Estimated by a model fitted to DFT

We ran ML-r2SCAN+rVV10 on Cr3C(010) (Pnma) on a SnSe(010) (Cmcm) substrate (remark: this method failed a lab check: work of separation) and found that its ideal work of separation (W_sep) is 2.57 J m⁻².
We ran ML-r2SCAN+rVV10 on TaN(100) (Fm-3m) on a LaSn3(110) (Pm-3m) substrate and found that its ideal work of separation (W_sep) is 1.23 J m⁻².
When Mo2C(010) (Pbcn) on a ScTaO4(010) (P2/c) substrate is calculated with ML-r2SCAN+rVV10 (remark: this method failed a lab check: work of separation), the ideal work of separation (W_sep) is 2.54 J m⁻².
We ran ML-r2SCAN+rVV10 on SrMg(110) (Pm-3m) on a Ta6S(10-1) (C2/c) substrate and found that its ideal work of separation (W_sep) is 1.86 J m⁻².
When WN(0001) (P-6m2) on a CuBSe2(110) (I-42d) substrate is calculated with ML-r2SCAN+rVV10 (remark: this method failed a lab check: work of separation), the ideal work of separation (W_sep) is 3.04 J m⁻².
We ran ML-r2SCAN+rVV10 on BaTiO3(11-20) (R3m) on a La2O3(110) (Ia-3) substrate and found that its ideal work of separation (W_sep) is 1.33 J m⁻².
We ran ML-r2SCAN+rVV10 on Pnma Ir2Si(100) on I4/mmm K2MgH4(001) (remark: this method failed a lab check: work of separation) and found that its ideal work of separation (W_sep) is 1.7 J m⁻².
When Os(0001) (P63/mmc) on a LaTe(100) (Fm-3m) substrate is calculated with ML-r2SCAN+rVV10, the ideal work of separation (W_sep) is 2.27 J m⁻².
We ran ML-r2SCAN+rVV10 on SnO2(100) (P42/mnm) on a RbBr(100) (Fm-3m) substrate and found that its ideal work of separation (W_sep) is 0.37 J m⁻².
When I4/mmm Gd2BiO2(101) on Pm-3m NiAl(111) is calculated with ML-r2SCAN+rVV10, the ideal work of separation (W_sep) is 1.98 J m⁻².
When HfO2(100) (P42/nmc) on a BiOF(001) (P4/nmm) substrate is calculated with ML-r2SCAN+rVV10, the ideal work of separation (W_sep) is 0.84 J m⁻².
When Li(110) (Im-3m) on a ZnSb(001) (Pbca) substrate is calculated with ML-r2SCAN+rVV10 (remark: this method failed a lab check: work of separation), the ideal work of separation (W_sep) is 1.31 J m⁻².